Machine-learned estimates follow: all values approximate what the named method would give, and none is a calculation or measurement. Some random noise has been added.

[ML-estimated HSE06] The pair dissociation energy (energy needed to split the neutral pair into isolated neutral defects) for S on the Se sublattice and a vacancy left by a missing Se atom side by side in ZnSe (F-43m) is 0.1 eV.
Next is the TiAl(101)-on-anti-CdI2-type Ta2C(01-12) interface carrying 6.2 Cl atoms per square nanometre (remark: this method has passed no lab check, and failed one on pairs that react), where ML-estimated r2SCAN+rVV10 puts the relaxed film-substrate work of separation at 0.88 J/m2.
In the case of an overlayer of Mo(110) on LaOCl(001) (matlockite structure) with 9.5 atoms/nm² of C at the buried interface (remark: not checked against measurements), the relaxed separation energy per unit area from ML-estimated r2SCAN is 0.02 J/m2.
Our ML-estimated HSE06 estimate of the binding energy (energy released when two neutral defects form a neutral pair) for monolayer MoS2 with an extra Fe atom on the monolayer sitting right next to a single As atom replacing S is 2.4 eV.
With exchange and correlation described by ML-estimated HSE06, the trap binding energy (last interstitial only, all species neutral, positive if trapped) for a single Zn interstitial bound to a vacancy with four Te on neighbouring lattice sites in Ge is 0.8 eV.
